{"compound": "Ga(010)/Zr-terminated SrZrO3(101) (orthorhombic perovskite type)", "method": "ML-r2SCAN+rVV10 with HSE06 band edges", "φBn [eV]": 1.84}
{"compound": "Ag(111)/BeO(11−20) (wurtzite type)", "method": "ML-r2SCAN+rVV10", "remark": "this method failed a lab check", "ideal work of separation [J m⁻²]": 0.51}
{"compound": "tetragonal Ba2ClInO3", "space_group": "P4/nmm, no. 129", "system": "Tm atom occupying a Ba lattice site, in the growth environment that most promotes this defect", "method": "ML-r2SCAN with HSE06 band edges", "remark": "further charges may be stable", "formation energy (EF = Eg/2) [eV]": 0.80}
{"compound": "BaGaO(BO3)", "space_group": "Ccc2", "system": "Mg on Ga's site", "method": "ML-r2SCAN with HSE06 band edges", "remark": "further charges may be stable", "acceptor ionization energy (0/1-) [eV]": 1.87}
{"compound": "Ra2Mg3O5", "space_group": "Cmmm", "system": "O migration by the vacancy mechanism, charge: -2, path: the easiest", "method": "ML-HSE06 on a learned potential's paths", "migration energy barrier [eV]": 0.76}
{"compound": "orthorhombic C4H2BrIN2", "space_group": "Pnma, no. 62", "method": "ML-r2SCAN and r2SCAN+rVV10", "static k value": 4.48}
{"compound": "Mg2Cd5Ge4Te11", "space_group": "I-4m2", "system": "Cd and Mg on each other's sites, charge: 0", "method": "ML-r2SCAN+rVV10", "energy cost of swapping two nearby atoms [eV]": -0.19}
{"compound": "I-4 Ti3Ge(110) on C2/c MgGeO3(110)", "method": "ML-r2SCAN+rVV10", "remark": "this method failed a lab check", "ideal work of separation [J m⁻²]": 2.15}